compound  symmetry  case  method  result
InGa<sub>3</sub>Pd<sub>2</sub>Se<sub>8</sub>  Imma  (103) slab  an ML model of the study of adsorption in HSE06 (starting from r2SCAN+rVV10's structures)  HSE06 adsorption energy of CO -0.78 eV
Fe<sub>5</sub>Pt<sub>7</sub>  C2/m  (001) slab  ML-RPBE  N adsorption energy (RPBE) 0.76 eV
PrMg<sub>2</sub>In  Fm-3m  (210) slab  ML-RPBE  H adsorption energy (RPBE) -0.49 eV
Fe<sub>9</sub>GaZn<sub>2</sub>  P6<sub>3</sub>/mmc  (11-28) slab  ML-RPBE  C adsorption energy (RPBE) 1.67 eV
Ti3AsGe2  R-3m  (01-12) surface  an ML model of the study of adsorption in HSE06 (starting from r2SCAN's structures)  HSE06 adsorption energy of OH -1.30 eV
LuRhGe<sub>2</sub>  Immm  (110) slab  an ML model of the study of adsorption in HSE06+D4 (starting from r2SCAN's structures)  ΔE_S* (HSE06+D4) -2.09 eV
Sr<sub>2</sub>Be<sub>15</sub>Zn<sub>15</sub>Se<sub>2</sub>S<sub>30</sub>  Cc  (010) slab  an ML model of the study of adsorption in HSE06+D4 (starting from r2SCAN+rVV10's structures)  ΔE_S* (HSE06+D4) 0.30 eV
Ta<sub>3</sub>Nb<sub>6</sub>Sn<sub>2</sub>B<sub>16</sub>  R-3m  (0001) slab  an ML model of the study of adsorption in HSE06 (starting from r2SCAN's structures)  oxygen adsorption energy calculated with the HSE06 hybrid functional 1.54 eV
GaAl4P5  Imm2  (100) surface  an ML model of the study of adsorption in HSE06 (starting from r2SCAN+rVV10's structures)  oxygen adsorption energy calculated with the HSE06 hybrid functional 0.38 eV
AuRu<sub>3</sub>  P-6m2  (0001) slab  an ML model of the study of adsorption in HSE06 (starting from r2SCAN's structures)  hydrogen adsorption energy calculated with the HSE06 hybrid functional -0.01 eV
LaThInSi<sub>3</sub>  Imm2  (150) slab  ML-RPBE  E<sub>ads</sub> of CO (RPBE) -0.75 eV
ReMnGe<sub>2</sub>  Pmc2<sub>1</sub>  (010) slab  ML-r²SCAN  CO adsorption energy using the regularized-restored SCAN (r²SCAN) functional -1.55 eV